Learned estimates of DFT results for materials that may not exist (not calculations)

We ran ML-r²SCAN+U on MnSe2 (space group No. 198) and found that its lattice vibrational free energy at 1000 K is -432 meV atom⁻¹.
We ran ML-r2SCAN meta-GGA on Si12Pd5Rh15 (space group C2/m) and found that its lattice vibrational free energy at 1000 K is -338 meV atom⁻¹.
We ran ML-r2SCAN meta-GGA on Tl3SiTe3 (space group No. 5) and found that its lattice vibrational free energy at 1000 K is -602 meV atom⁻¹.
We ran ML-r2SCAN meta-GGA on CsSr4YAs4 (space group No. 9) and found that its lattice vibrational free energy at 1000 K is -502 meV atom⁻¹.
When ordered Ba1.5Sr1.5Sb0.5As1.5 (space group No. 1) is calculated with ML-r²SCAN+rVV10, the lattice vibrational free energy at 1000 K is -530 meV atom⁻¹.
When Rh2AgZn3 (space group No. 123) is calculated with ML-r2SCAN meta-GGA, the lattice vibrational free energy at 1000 K is -408 meV atom⁻¹.
When PbTe4O13 (space group Ccce) is calculated with ML-r2SCAN meta-GGA, the lattice vibrational free energy at 1000 K is -208 meV atom⁻¹.
We ran ML-r²SCAN+rVV10 on CsSnSb (space group No. 186) and found that its lattice vibrational free energy at 1000 K is -578 meV atom⁻¹.
We ran ML-r2SCAN meta-GGA on Ca4La4B2PdN6 (space group No. 10) and found that its lattice vibrational free energy at 1000 K is -295 meV atom⁻¹.
We ran ML-r²SCAN+U on BYMo3N8 (space group No. 156) and found that its lattice vibrational free energy at 1000 K is -148 meV atom⁻¹.
We ran ML-r2SCAN meta-GGA on Zn3Se2S (space group No. 9) and found that its lattice vibrational free energy at 1000 K is -393 meV atom⁻¹.
When Sr2FeSbO6 (space group No. 225) is calculated with ML-r²SCAN+U, the lattice vibrational free energy at 1000 K is -252 meV atom⁻¹.
We ran ML-r2SCAN meta-GGA on Ca6Mg7F26 (space group Immm) and found that its lattice vibrational free energy at 1000 K is -251 meV atom⁻¹.
We ran ML-r2SCAN meta-GGA on Sc3Ni3C (space group No. 227) and found that its lattice vibrational free energy at 1000 K is -321 meV atom⁻¹.
We ran ML-r2SCAN meta-GGA on BaMgTeSe (space group Cmcm) and found that its lattice vibrational free energy at 1000 K is -494 meV atom⁻¹.
When LaHfP (space group No. 194) is calculated with ML-r2SCAN meta-GGA, the lattice vibrational free energy at 1000 K is -418 meV atom⁻¹.
We ran ML-r²SCAN+rVV10 on Sr2LaAs (space group Fm-3m) and found that its lattice vibrational free energy at 1000 K is -546 meV atom⁻¹.
We ran ML-r2SCAN meta-GGA on cubic HfW2O8 and found that its lattice vibrational free energy at 1000 K is -251 meV atom⁻¹.
We ran ML-r2SCAN meta-GGA on LaZn5Al7 (space group Imm2) and found that its lattice vibrational free energy at 1000 K is -381 meV atom⁻¹.
We ran ML-r²SCAN+rVV10 on KFe2S3 (space group Cm) and found that its lattice vibrational free energy at 1000 K is -378 meV atom⁻¹.
We ran ML-r2SCAN meta-GGA on MnPdO4 (space group No. 109) and found that its lattice vibrational free energy at 1000 K is -158 meV atom⁻¹.
We ran ML-r2SCAN meta-GGA on Zr5Co15Si10Ge (space group No. 191) and found that its lattice vibrational free energy at 1000 K is -275 meV atom⁻¹.
We ran ML-r2SCAN meta-GGA on Ga2SeS2 (space group No. 9) and found that its lattice vibrational free energy at 1000 K is -364 meV atom⁻¹.
We ran ML-r2SCAN meta-GGA on CaAcON (space group No. 121) and found that its lattice vibrational free energy at 1000 K is -320 meV atom⁻¹.
When Ba2ScMoO6 (space group No. 44) is calculated with ML-r²SCAN+U, the lattice vibrational free energy at 1000 K is -264 meV atom⁻¹.
We ran ML-r2SCAN meta-GGA on Sm2MnNi2SnO9 (space group No. 28) and found that its lattice vibrational free energy at 1000 K is -217 meV atom⁻¹.
We ran ML-r²SCAN+rVV10 on F6H8ScKN4 (space group No. 4) and found that its lattice vibrational free energy at 1000 K is -66 meV atom⁻¹.
We ran ML-r2SCAN meta-GGA on Dy2OSe2 (space group No. 62) and found that its lattice vibrational free energy at 1000 K is -394 meV atom⁻¹.
When W3Zn3S (space group No. 227) is calculated with ML-r2SCAN meta-GGA, the lattice vibrational free energy at 1000 K is -373 meV atom⁻¹.
We ran ML-r2SCAN meta-GGA on SrAg2Si2 (space group No. 139) and found that its lattice vibrational free energy at 1000 K is -414 meV atom⁻¹.
When SeAu3 (space group No. 2) is calculated with ML-r2SCAN meta-GGA, the lattice vibrational free energy at 1000 K is -571 meV atom⁻¹.
We ran ML-r²SCAN+U on SrZnCo2SnF10 (space group P-31c) and found that its lattice vibrational free energy at 1000 K is -331 meV atom⁻¹.